These calculated values have been blurred a little, so none is exact

When vacancy-mediated B_Y (V_Y partner) [-3] in Y2O3 (bixbyite) is calculated with approximate r2SCAN, the long-range migration barrier (in all three dimensions) is 2.67 eV.

When the first-neighbour pair formed by one Ge atom in place of a host Zr atom and a vacant O site in monoclinic ZrO2 is calculated with approximate HSE06, the -1/-2 ionization level above the VBM is 4.41 eV.

We ran approximate HSE06 on substitutional Y on the Hf site with N occupying one O site as its nearest neighbour in HfSiO4 (space group I41/amd) (remark: N_O–Y_Hf(+4) may not be converged; the host may rearrange around N_O–Y_Hf(+1); the host may rearrange around N_O–Y_Hf(+4)) and found that its (+4/+1) level measured from the valence band maximum is 1.44 eV.

We ran approximate HSE06 on Lu on the Hf sublattice and Ca occupying one Hf site on neighbouring sites in monoclinic HfO2 (remark: the host may rearrange around Ca_Hf–Lu_Hf(0); the host may rearrange around Ca_Hf–Lu_Hf(-1)) and found that its 0/-1 ionization level above the VBM is 0.92 eV.

We ran approximate HSE06 on Ca occupying one Al site with S substituting for N as its nearest neighbour in wurtzite AlN and found that its binding energy of the 0 complex is 1.09 eV.

We ran approximate HSE06 on Cu on Ga's site next to a vacancy of As in zinc-blende GaAs (space group F-43m) (remark: v_As can rearrange into a lower defect) and found that its binding energy (positive if they attract) (Cu_Ga(-2) + v_As(+1) → Cu_Ga–v_As(-1)) is 0.9 eV.

When substitutional Al on the Si sublattice paired with P in place of one Si atom in ZrSiO4 (space group I41/amd) is calculated with approximate HSE06, the binding energy (attraction positive) for Al_Si(-1) + P_Si(-1) → Al_Si–P_Si(-2) is -0.46 eV.

When Mo at a site normally held by In immediately neighbouring a vacancy on the In sublattice in bixbyite In2O3 (space group Ia-3) is calculated with approximate HSE06 (remark: the host may rearrange around Mo_In–v_In(+3)), the binding energy of the pair in charge state +3 is 1.37 eV.

We ran approximate HSE06 on an extra N atom between lattice sites in the first coordination shell of one B atom in place of a host Ga atom in wurtzite GaN and found that its binding energy (positive if they attract) (B_Ga(0) + N_i(-1) → B_Ga–N_i(-1)) is 1.31 eV.

When a nearest-neighbor pair of a N_O substitution and magnesium substituting for titanium in anatase TiO2 is calculated with approximate HSE06, the binding energy (positive if they attract) (Mg_Ti(-2) + N_O(+2) → Mg_Ti–N_O(0)) is 0.68 eV.

When C substituting for O beside a C atom occupying an O site in α-Al2O3 is calculated with approximate HSE06 (remark: a level of C_O–C_O may be missing), the ε(-1/-2) − E_V is 5.96 eV.

We ran approximate HSE06 on a nearest-neighbor pair of substitutional tantalum on the hafnium sublattice and a Sr_Hf substitution in HfZrO4 (space group Pc) (an ordered alloy) (remark: Sr_Hf–Ta_Hf(-6) can rearrange into a lower defect; some electrons of Sr_Hf–Ta_Hf(-6) may be the host's own; Sr_Hf–Ta_Hf(-6) may not be converged; some electrons of Ta_Hf(-4) may be the host's own) and found that its binding energy (positive if they attract) (Fermi level at the conduction band's bottom) is -0.43 eV.

When an extra O atom between lattice sites next to C at an interstitial site in diamond cubic Si (space group Fd-3m) is calculated with approximate HSE06, the transition level below conduction band (+1/0) is 0.75 eV.

We ran approximate HSE06 on migration of interstitial Zn in MoS2 (space group P63/mmc) (bulk 2H, charge +2) and found that its kinetic barrier to long-range diffusion (within the (0 0 1) plane) is 0.47 eV.

We ran approximate HSE06 on the Mg_Si-Ti_Si complex in 4H-SiC (space group P63mc) and found that its association energy for Mg_Si(-2) + Ti_Si(0) → Mg_Si–Ti_Si(-2) is 0.42 eV.

When niobium in place of one tin atom paired with antimony replacing a tin atom in rutile SnO2 is calculated with approximate HSE06, the binding energy associated with Nb_Sn(+1) + Sb_Sn(+1) → Nb_Sn–Sb_Sn(+2) is -0.24 eV.